Estimates, from a fitted model

# ML-estimated bulk modulus [GPa]; ML-estimated formation enthalpy [eV/atom]; ML-estimated linear thermal expansion coefficient [ppm/°C]
BiS 40.1 -0.30 16.2
YSiTe3 26.4 -0.89 12.4
LaNb4S8 94 -1.50 10.6
PtPd3 219 -0.03 10.9
YbIn3O 63 -1.06 17.2
orthorhombic Ta0.3W0.7B (No. 63) 339 -0.53 5.9
Fe2Mo3O12 45.5 -1.86 7.8
EuMoO4 89 -2.76 10.4